Estimates, from a fitted model

For each compound: ML-estimated elastic constant c11 [gigapascals]; ML-estimated rigidity [GPa]
cubic perovskite CsTaO<sub>3</sub> 318 102
Cu<sub>0.99</sub>Cl<sub>0.01</sub> 167 47.5
Tb<sub>0.97</sub>Pr<sub>0.03</sub>P 199 62
HgTe<sub>0.94</sub>S<sub>0.06</sub> (F-43m, no. 216) 58 14.2
LaB<sub>3</sub>F<sub>12</sub> 66 16.3
Sm2Al4FeSi2 173 57
LiZr<sub>3</sub>Ni<sub>2</sub>AsP<sub>2</sub> 240 73
CsRbI<sub>2</sub> 25.5 6.1
Gd<sub>0.83</sub>Pt<sub>3.17</sub> 263 73
Mo<sub>3</sub>Os<sub>0.66</sub>Ru<sub>0.34</sub> 483 121
Zn<sub>2</sub>Si 135 51
EuTi0.98Nb0.02O3 (Pm-3m) 329 103
RuSi0.15Ge0.85 299 84
Rb<sub>2</sub>SBr<sub>6</sub> 21.8 7.7
CaSb 74 23.3
Al<sub>0.8</sub>Ni<sub>0.1264</sub>Co<sub>6.1936</sub>W<sub>0.88</sub> 288 102
Zn<sub>0.96</sub>Fe<sub>0.04</sub>O 199 43.9
NiPt<sub>3</sub> 317 84
Ta3Pb 247 46.5
Ba<sub>3</sub>MnSb<sub>2</sub>S<sub>9</sub> 61 17.8
Fe<sub>4</sub>O 209 41.1
Cu<sub>0.69</sub>Au<sub>0.31</sub> 190 44.4
CeSn<sub>12</sub>Ru<sub>4</sub> 168 47.8
Cs<sub>2</sub>SeBr<sub>6</sub> 19.3 7.1
RbSrF<sub>3</sub> 87 21.8
Cd0.04Zn0.96O 200 42.8
Fe<sub>0.86</sub>Ni<sub>0.14</sub> 198 68
Er<sub>0.95</sub>Dy<sub>0.05</sub> 82 28.2
Nb<sub>0.44</sub>W<sub>0.56</sub> 380 97
Sr<sub>4</sub>Cr<sub>6</sub>MoO<sub>16</sub> 185 58
Zr<sub>0.18</sub>Nb<sub>0.82</sub> (Im-3m, no. 229) 201 30.2
Ta3Zn9Co 229 71